Surrogate-model predictions

| crystal | theory | remark | work of interfacial separation [J m⁻²] |
|---|---|---|---|
| P6/mmm Li3N(11-20) on P21/c HfO2(111) | estimated r²SCAN+rVV10 | - | 2.22 |
| Pm-3m CuAu3(111) on Pnma SrZnO2(100) | estimated r²SCAN+rVV10 | this method failed a lab check: work of separation | 0.84 |